# Values estimated by a neural network for known or invented materials

| Formula | Space group | Theory | Predicted bandgap energy [eV] |
|---|---|---|---|
| orthorhombic Rb2Si3B2O10 | Fdd2 | ML-HSE06 hybrid DFT | 7.1 |
| monoclinic Hg2Se3S | P21 | ML-HSE06 hybrid DFT | 1.6 |
| monoclinic P2WO8 | Cm | ML-DD-r2SCANH with spin-orbit coupling | 4.9 |
| NaGaSiO4 | P31c | ML-HSE06 hybrid DFT | 5.8 |
| tetragonal Ca3Ac2Mg3Sb3At6 | P4/nmm | ML-HSE06 hybrid DFT | 0.0 |
| rhombohedral Sc4Ga2CN | R-3 | ML-HSE06 hybrid DFT | 0.0 |
| monoclinic La2CoPbO6 | P21/c | ML-HSE06 hybrid DFT | 2.3 |
| tetragonal RaSi2P2 | P42mc | ML-GW (G0W0 from r2SCAN) | 1.7 |
| trigonal CsRb2UCo2Br9 | P3m1 | ML-HSE06 hybrid DFT | 2.8 |
| tetragonal Ca5MnGe2PdS3 | I-4m2 | ML-HSE06 hybrid DFT | 0.0 |
| orthorhombic BiCrO3 | Pbcm | an ML model of an optimally tuned hybrid with spin-orbit coupling | 2.7 |
| trigonal MgSc2HfTe6 | P-31m | ML-G0W0 with spin-orbit coupling | 1.0 |
| tetragonal Li2YAsO5 | I41/amd | ML-HSE06 hybrid DFT | 5.5 |
| orthorhombic Sc2HfIr | Cmcm | ML-HSE06 hybrid DFT | 0.0 |
| monoclinic BaAg(SeO3)2 | C2/c | ML-HSE06 hybrid DFT | 2.0 |
| orthorhombic K3Ag4F8 | Pmm2 | ML-HSE06 hybrid DFT | 0.0 |